Estimates, from a fitted model

For each compound: ML-estimated formation enthalpy [eV per atom]; ML-estimated Debye temperature [K]; ML-estimated average volume per atom [Å^3]; ML-estimated rigidity [GPa]
SmW2BrO7: -2.54, 272, 15.65, 31.8
GdCl3O9: -0.77, 267, 14.57, 14.6
InCl3 (indium(III) chloride): -1.40, 166, 26.5, 7.8
lithium iron chloride Li3FeCl6: -1.68, 278, 20.1, 12.5
niobium iron silicide Nb2Fe3Si: -0.38, 476, 13.19, 113
Ag2Rh3 intermetallic: 0.16, 319, 14.98, 65
Zn3Co2 intermetallic: -0.12, 370, 12.90, 54
zinc indium fluoride Zn3In2F12 [#127]: -2.68, 351, 12.52, 32.7
Na3Cd2: -0.06, 170, 29.6, 6.6
rubidium yttrium iodide Rb3YI6 [#225]: -1.69, 108, 48.1, 5.2
NaSiI4Br: -0.80, 108, 39.3, 4.88
YBr2 (yttrium dibromide): -1.93, 180, 30.3, 11.4
Ag2Ge2S5 [#15]: -0.35, 206, 22.1, 13.4
Ca2Ga2OsO7: -2.35, 376, 12.96, 38.0
SiCl (silicon monochloride): -0.80, 232, 25.7, 8.3
lithium silicide Li0.8Si0.2: -0.24, 498, 16.00, 20.7
Ag3SbO3 [R3c]: -0.70, 162, 15.59, 11.5
TaNb2 intermetallic: -0.04, 259, 18.10, 46.0
Mg2Cd intermetallic: -0.08, 278, 21.7, 19.5
Br4VO: -1.03, 134, 28.0, 6.1
SbFe2: 0.02, 257, 15.37, 30.7
MnN3Nd2: -1.38, 401, 14.06, 83
TlBr3 (thallium(III) bromide): -0.58, 104, 33.8, 5.7
BrLiO3: -0.74, 322, 13.27, 19.4